melt-quenched amorphous Hf–Ti–Al–Ba–O (18.8 at.% Hf, 7.1 at.% Ti, 6.4 at.% Al, 3.2 at.% Ba and 64.5 at.% O) by ML-r2SCAN+rVV10 (remark: a learned potential made the glass) => E_form -3.55 eV/atom
melt-quenched amorphous Si–Ca–La–O (18.2 at.% Si, 16.2 at.% Ca, 5.1 at.% La and 60.4 at.% O) by ML-r2SCAN+rVV10 (remark: a learned potential made the glass) => E_form -3.30 eV/atom
melt-quenched amorphous GeAsTe (atomic ratio Ge:As:Te = 17:66:17) by ML-r2SCAN+rVV10 (remark: a learned potential made the glass) => E_form 0.11 eV/atom
amorphous Ta50Si24La13Ti13 oxide by ML-r2SCAN+rVV10 (remark: a learned potential made the glass) => E_form -3.15 eV/atom